# Predictions of a model fitted to DFT for real and hypothetical materials (not first-principles results)

ML-DFT-r2SCAN run on Ca₃O₄ (calcium oxide) (P4₂/mbc) finished: estimated ∂Eg/∂(ln V) = -0.94 eV
ML-DFT-r2SCAN run on Ba-Pt-Ta compound BaPt₂Ta₉ (I4₁/amd) finished: bare intraband plasma frequency ħω_p = 2.52 eV
ML-DFT-r2SCAN run on AsFeS₄ (C2/c) finished: IR intensity summed over all modes = 1596 km/mol
ML-DFT-r2SCAN run on Hf-Pd-Sn compound Hf₂PdSn₃ (P6₃/mmc) finished: imaginary relative permittivity (2nk) at 633 nm = 24.2